# Predictions of a model fitted to DFT for known or invented materials

According to ML-HSE06, the (11-1) surface of BaSr2As2S6 [Cc] (from the bulk band edges) has an ionisation energy of 5.56 eV.
At the ML-HSE06 level, the (001) surface of Sr2HfO4 [Cmce] (from the bulk band edges) shows an ionisation energy of 6.55 eV.
According to ML-r2SCAN+U, the (100) DyFeO3 orthoferrite surface (from the bulk band edges) (remark: 4f levels left out) has an ionisation energy of 6.28 eV.
According to ML-HSE06, the (10-17) O8SSeTi2 surface [R3m, rhombohedral] (from the bulk band edges) has an ionisation energy of 8.31 eV.
According to ML-HSE06, the (101) surface of Mg2TiGeN4 [P21] (from the bulk band edges) has an ionisation energy of 5.57 eV.
At the ML-HSE06 level, the (110) Al2S3 surface [Cc, monoclinic] (from the bulk band edges) shows an ionisation energy of 6.97 eV.
According to ML-r2SCAN, the (101) GeMgN4Sb2 surface [I-42m, tetragonal] (from the bulk band edges) has an ionisation energy of 4.55 eV.
At the ML-r2SCAN level, the (100) surface of CaCl2F8 [C2/c] (from the bulk band edges) shows an ionisation energy of 8.55 eV.
According to ML-r2SCAN, the (12-32) B3O9TbTe surface [R-3c, rhombohedral] (from the bulk band edges) (remark: 4f levels left out) has an ionisation energy of 7.91 eV.
At the ML-r2SCAN+rVV10 level, the (10-10) GaMnTe3Y surface [P3c1, trigonal] (from the bulk band edges) shows an ionisation energy of 4.91 eV.
At the ML-HSE06 level, the (110) Ag3Sb4Y3 surface [I-43d, cubic] (from the bulk band edges) shows an ionisation energy of 4.91 eV.
According to ML-r2SCAN+rVV10, the (21-31) Ca3Ga4S12Y2 surface [R-3m, rhombohedral] (from the bulk band edges) has an ionisation energy of 5.71 eV.
At the ML-HSE06 level, the (100) surface of Li3SbTe3 [P21/c] (from the bulk band edges) shows an ionisation energy of 5.27 eV.
At the ML-HSE06 level, the (10-10) BaLiP surface [P6_3/mmc, hexagonal] (from the bulk band edges) shows an ionisation energy of 3.11 eV.
At the ML-r2SCAN+U level, the (001) MnO6Sr2Te surface [I4/m, tetragonal] (from the bulk band edges) shows an ionisation energy of 2.96 eV.
According to ML-HSE06, the (102) CuO10Si4Sr surface [P4/ncc, tetragonal] (from the bulk band edges) has an ionisation energy of 7.59 eV.
According to ML-HSE06, the (041) surface of KCdPO4 [Cmcm] (from the bulk band edges) has an ionisation energy of 6.68 eV.
At the ML-HSE06 level, the (20-1) C11H10O5 surface [P2_1, monoclinic] (from the bulk band edges) shows an ionisation energy of 6.39 eV.
At the ML-HSE06 level, the (001) Al2FeSe4 surface [I-4, tetragonal] (from the bulk band edges) shows an ionisation energy of 7.14 eV.
At the ML-HSE06 level, the (001) C6FeFr2N6Rb surface [P2_1/c, monoclinic] (from the bulk band edges) shows an ionisation energy of 7.31 eV.
According to ML-r2SCAN, the (0001) surface of TlInS2 [P63/mmc] (from the bulk band edges) has an ionisation energy of 4.02 eV.
At the ML-HSE06 level, the (100) surface of CuP2 [P21/c] (from the bulk band edges) shows an ionisation energy of 4.44 eV.
According to ML-r2SCAN, the (101) Cs2GeHfPtSe16 surface [P2_1/c, monoclinic] (from the bulk band edges) has an ionisation energy of 4.92 eV.
At the ML-HSE06 level, the (100) SiTe6Y3 surface [C2/m, monoclinic] (from the bulk band edges) shows an ionisation energy of 5.59 eV.